ML-r2SCAN+rVV10 predicts that Au (001) on top of rock salt-structured CaO (001) (remark: this method failed a lab check) has a work of separation of 0.87 J/m².

ML-r2SCAN+rVV10 predicts that Sn (100) on top of La-terminated X1 oxyorthosilicate-structured La2SiO5 (010) (remark: this method failed a lab check) has a work of separation of 0.60 J/m².

ML-r2SCAN+rVV10 gives CuAu (101) on top of rhenium diboride-structured ReB2 (10−10) (remark: this method failed a lab check) a work of separation of 3.37 J/m².

ML-r2SCAN+rVV10 predicts that Au (001) on top of MnP-structured NiSi (111) (remark: this method failed a lab check) has a work of separation of 2.62 J/m².

ML-r2SCAN+rVV10 gives Cu3Au (111) on top of HfO2 (100) (polar orthorhombic hafnia type) (remark: this method failed a lab check) a work of separation of 0.88 J/m².

ML-r2SCAN+rVV10 gives Ti (0001) on top of Al-terminated 312 MAX-structured Ti3AlC2 (0001) (remark: this method failed a lab check) a work of separation of 3.81 J/m².

ML-r2SCAN+rVV10 predicts that Y (0001) on top of Pb-terminated tetragonal perovskite-structured PbTiO3 (100) (remark: this method failed a lab check) has a work of separation of 1.80 J/m².

ML-r2SCAN+rVV10 gives Nb (110) on top of Mg-terminated cubic perovskite-structured KMgF3 (001) (remark: this method failed a lab check) a work of separation of 0.61 J/m².

ML-r2SCAN+rVV10 predicts that Cr (110) on top of rock salt-structured ZrC (110) (remark: this method failed a lab check) has a work of separation of 4.35 J/m².

ML-r2SCAN+rVV10 gives In (101) on top of Si-terminated caesium chloride-structured RuSi (111) (remark: this method failed a lab check) a work of separation of 1.82 J/m².

ML-r2SCAN+rVV10 predicts that CuZn(110) on VN(110) (rock salt structure) (remark: this method failed a lab check) has a work of separation of 2.65 J/m².

ML-r2SCAN+rVV10 predicts that Sr (001) on top of Fe2P-structured Pd2Si (11−21) (remark: this method failed a lab check) has a work of separation of 2.05 J/m².

ML-r2SCAN+rVV10 gives RuAl(110) on La-ended La2SiO5(010) (X1 oxyorthosilicate structure) (remark: this method failed a lab check) a work of separation of 1.10 J/m².

ML-r2SCAN+rVV10 predicts that Tl (0001) on top of Si3N4 (0001) (α-silicon nitride type) (remark: this method failed a lab check) has a work of separation of 0.79 J/m².

ML-r2SCAN+rVV10 gives Ag (001) on top of B-terminated aluminium diboride-structured TaB2 (0001) (remark: this method failed a lab check) a work of separation of 2.22 J/m².

ML-r2SCAN+rVV10 gives Nb(110) on Ta2O5(100) (B-type pentoxide structure) (remark: this method failed a lab check) a work of separation of 2.40 J/m².

ML-r2SCAN+rVV10 gives Cd (0001) on top of rock salt-structured KCl (110) (remark: this method failed a lab check) a work of separation of 0.30 J/m².

ML-r2SCAN+rVV10 gives NiAl(110) on LaInO3(100) (orthorhombic perovskite structure) (remark: this method failed a lab check) a work of separation of 1.80 J/m².

ML-r2SCAN+rVV10 gives Re(0001) on SrVO3(110) (cubic perovskite structure) (remark: this method failed a lab check) a work of separation of 1.76 J/m².

ML-r2SCAN+rVV10 gives Pd(001) on Ti-ended Ti3SiC2(0001) (312 MAX structure) (remark: this method failed a lab check) a work of separation of 5.77 J/m².

ML-r2SCAN+rVV10 predicts that Mo (110) on top of calcium hexaboride-structured LaB6 (111) (remark: this method failed a lab check) has a work of separation of 3.20 J/m².

ML-r2SCAN+rVV10 gives Al (001) on top of ζ-Fe2N-structured W2C (111) (remark: this method failed a lab check) a work of separation of 3.21 J/m².

ML-r2SCAN+rVV10 gives Sb (0001) on top of spinel-structured ZnGa2O4 (001) (remark: this method failed a lab check) a work of separation of 0.48 J/m².

ML-r2SCAN+rVV10 gives Na (110) on top of C49-structured ZrSi2 (111) (remark: this method failed a lab check) a work of separation of 1.10 J/m².

ML-r2SCAN+rVV10 predicts that Cu (001) on top of C-terminated antiperovskite-structured Ti3AlC (111) (remark: this method failed a lab check) has a work of separation of 3.69 J/m².

ML-r2SCAN+rVV10 gives NiAl(110) on LiCl(001) (rock salt structure) (remark: this method failed a lab check) a work of separation of 0.25 J/m².

ML-r2SCAN+rVV10 predicts that Ga(010) on Zr-ended SrZrO3(010) (orthorhombic perovskite structure) (remark: this method failed a lab check) has a work of separation of 0.93 J/m².

ML-r2SCAN+rVV10 gives Al3Sc (111) on top of fluorite-structured PbF2 (110) (remark: this method failed a lab check) a work of separation of 0.92 J/m².

ML-r2SCAN+rVV10 predicts that Ni(111) on B-ended ZrB2(0001) (aluminium diboride structure) (remark: this method failed a lab check) has a work of separation of 5.27 J/m².

ML-r2SCAN+rVV10 gives Fe (110) on top of litharge-structured PbO (001) (remark: this method failed a lab check) a work of separation of 0.98 J/m².

ML-r2SCAN+rVV10 predicts that Tl(0001) on BaO-ended BaZrO3(001) (cubic perovskite structure) (remark: this method failed a lab check) has a work of separation of 0.51 J/m².

ML-r2SCAN+rVV10 predicts that La (111) on top of ZrO2 (101) (tetragonal zirconia type) (remark: this method failed a lab check) has a work of separation of 1.65 J/m².